CCe2O2 (Pna21) by ML-DFT-r2SCAN → r2SCAN band gap without spin-orbit coupling 0.54 eV
Mg3Sb4O6F6 (P31c, no. 159) by ML-DFT-r2SCAN → r2SCAN band gap without spin-orbit coupling 3.66 eV
Na2CeF6 (P-31m, no. 162) by ML-DFT-r2SCAN → r2SCAN band gap without spin-orbit coupling 3.25 eV
BaCd2Sb2Se6 (Pnnm, no. 58) by ML-DFT-r2SCAN → r2SCAN band gap without spin-orbit coupling 1.42 eV
ZnSn(SO4)2 (C2/m) by ML-DFT-r2SCAN → r2SCAN band gap without spin-orbit coupling 4.37 eV
CsK2RbLi2Sb2 (R3, no. 146) by ML-DFT-r2SCAN → r2SCAN band gap without spin-orbit coupling 1.41 eV
C12H16Br2O5 (P-1, no. 2) by ML-DFT-r2SCAN → r2SCAN band gap without spin-orbit coupling 3.86 eV
Rb5CuP2 (P63/mmc, no. 194) by ML-DFT-r2SCAN → r2SCAN band gap without spin-orbit coupling 0.57 eV